Learned estimates of DFT results for materials that may not exist (not first-principles results):

* amorphous Zr11Si35Se54: ML-DFT (r2SCAN) (remark: a learned potential made the glass) εs 9
* non-crystalline In2O3–SnO2–MgO (25 mol% In2O3, 48.8 mol% SnO2, 26.2 mol% MgO): ML-DFT (r2SCAN) (remark: a learned potential made the glass) εs 15
* non-crystalline ZrO2–Ga2O3 (80.2 mol% ZrO2, 19.8 mol% Ga2O3): ML-DFT (r2SCAN) (remark: a learned potential made the glass) εs 20
* non-crystalline Si0.61Al0.24Ca0.15O0.78N0.64: ML-DFT (r2SCAN) (remark: a learned potential made the glass) εs 9